Surrogate-model predictions

{"compound": "cubic ScAl3(110)/orthorhombic TlF(100) stack", "method": "ML-estimated r2SCAN+rVV10", "remark": "this method failed a lab check: work of separation", "interfacial work of separation [J/m²]": 0.73}
{"compound": "tetragonal Pt2Si(101)/hexagonal Tm(0001) stack", "method": "ML-estimated r2SCAN+rVV10", "interfacial work of separation [J/m²]": 4.12}
{"compound": "half-Heusler NdPdBi(100)/orthorhombic BeSiN2(010) stack", "method": "ML-estimated r2SCAN+rVV10", "interfacial work of separation [J/m²]": 1.53}
{"compound": "cubic LaRu2(100)/cubic AlSb(100) stack", "method": "ML-estimated r2SCAN+rVV10", "remark": "this method failed a lab check: work of separation", "interfacial work of separation [J/m²]": 2.56}
{"compound": "P4/mmm NbIr(101) on C2/m SrBi2O4(100)", "method": "ML-estimated r2SCAN+rVV10", "remark": "this method failed a lab check: work of separation", "interfacial work of separation [J/m²]": 1.45}
{"compound": "monoclinic TaSe3(001)/tetragonal ZrS(001) stack", "method": "ML-estimated r2SCAN+rVV10", "interfacial work of separation [J/m²]": 0.58}
{"compound": "MAX-phase Zr2InN(0001)/tetragonal BaWO4(001) stack", "method": "ML-estimated r2SCAN+rVV10", "remark": "this method failed a lab check: work of separation", "interfacial work of separation [J/m²]": 1.49}
{"compound": "hexagonal TiSe(10-10)/tetragonal LaOF(100) stack", "method": "ML-estimated r2SCAN+rVV10", "remark": "this method failed a lab check: work of separation", "interfacial work of separation [J/m²]": 0.36}
{"compound": "tetragonal TiAl(001)/cubic NaF(100) stack", "method": "ML-estimated r2SCAN+rVV10", "remark": "this method failed a lab check: work of separation", "interfacial work of separation [J/m²]": 0.39}
{"compound": "hexagonal MgB2(0001)/orthorhombic TiGe2(111) stack", "method": "ML-estimated r2SCAN+rVV10", "interfacial work of separation [J/m²]": 2.97}
{"compound": "P63/mmc Mg(10-10) on I41/amd CaCrO4(110)", "method": "ML-estimated r2SCAN+rVV10", "remark": "this method failed a lab check: work of separation", "interfacial work of separation [J/m²]": 1.9}
{"compound": "cubic LaZn(110)/orthorhombic Nb3B4(001) stack", "method": "ML-estimated r2SCAN+rVV10", "interfacial work of separation [J/m²]": 3.25}
{"compound": "hexagonal Hf(0001)/orthorhombic LaYO3(100) stack", "method": "ML-estimated r2SCAN+rVV10", "remark": "this method failed a lab check: work of separation", "interfacial work of separation [J/m²]": 2.21}
{"compound": "face-centered cubic Pd(111)/orthorhombic Pd3B(001) stack", "method": "ML-estimated r2SCAN+rVV10", "interfacial work of separation [J/m²]": 3.32}
{"compound": "C49 ZrSi2(010)/hexagonal YB2(11-20) stack", "method": "ML-estimated r2SCAN+rVV10", "interfacial work of separation [J/m²]": 3.45}
{"compound": "Zr(0001)/fluorite-structured CeO2(110) interface", "method": "ML-estimated r2SCAN+rVV10", "remark": "this method failed a lab check: a work of adhesion's change between two substrates", "interfacial work of separation [J/m²]": 3.64}
{"compound": "orthorhombic Pb3O4(100)/monoclinic HfO2(10-1) stack", "method": "ML-estimated r2SCAN+rVV10", "interfacial work of separation [J/m²]": 1.03}
{"compound": "rhombohedral BaNiF6(10-10)/triclinic Ca2V2O7(101) stack", "method": "ML-estimated r2SCAN+rVV10", "interfacial work of separation [J/m²]": 0.81}
{"compound": "tetragonal Mn2Au(110)/body-centered cubic Li(110) stack", "method": "ML-estimated r2SCAN+rVV10", "interfacial work of separation [J/m²]": 1.86}
{"compound": "tetragonal CdZnTe2(112) [zincblende (110)]/half-Heusler TaRuSb(110) stack", "method": "ML-estimated r2SCAN+rVV10", "interfacial work of separation [J/m²]": 1.84}
{"compound": "rhombohedral KNdS2(10-14)/cubic ZnTe(110) stack", "method": "ML-estimated r2SCAN+rVV10", "interfacial work of separation [J/m²]": 0.37}
{"compound": "P6322 Ni3N(0001) on R-3m Bi(01-12)", "method": "ML-estimated r2SCAN+rVV10", "interfacial work of separation [J/m²]": 2.46}
{"compound": "P42/mnm RuO2(100) on Im-3m Cr(110)", "method": "ML-estimated r2SCAN+rVV10", "interfacial work of separation [J/m²]": 4.76}
{"compound": "trigonal TiSe2(0001)/orthorhombic TiSi(110) stack", "method": "ML-estimated r2SCAN+rVV10", "interfacial work of separation [J/m²]": 0.88}
{"compound": "orthorhombic Ir2Si(001)/orthorhombic HfGeTe4(010) stack", "method": "ML-estimated r2SCAN+rVV10", "remark": "this method failed a lab check: work of separation", "interfacial work of separation [J/m²]": 1.28}
{"compound": "tetragonal CuAu(110)/β-MoTe2(001) stack", "method": "ML-estimated r2SCAN+rVV10", "interfacial work of separation [J/m²]": 1.06}
{"compound": "monoclinic Pt3Si(110)/trigonal Ti2O(01-11) stack", "method": "ML-estimated r2SCAN+rVV10", "interfacial work of separation [J/m²]": 4.07}
{"compound": "rhombohedral RbYS2(10-14)/orthorhombic Ag2O3(110) stack", "method": "ML-estimated r2SCAN+rVV10", "interfacial work of separation [J/m²]": 1.98}
{"compound": "TiN(001) on Ta2Si(112) (CuAl2 structure)", "method": "ML-estimated r2SCAN+rVV10", "remark": "this method has passed no lab check, and failed one on pairs that react", "interfacial work of separation [J/m²]": 2.74}
{"compound": "rhombohedral Bi4Se3(0001)/body-centered cubic V(100) stack", "method": "ML-estimated r2SCAN+rVV10", "interfacial work of separation [J/m²]": 2.85}
{"compound": "hexagonal close-packed Os(0001)/NaCl-type GdSb(100) stack", "method": "ML-estimated r2SCAN+rVV10", "interfacial work of separation [J/m²]": 2.97}
{"compound": "cubic LaMg2(111)/cubic AcH2(111) stack", "method": "ML-estimated r2SCAN+rVV10", "interfacial work of separation [J/m²]": 1.18}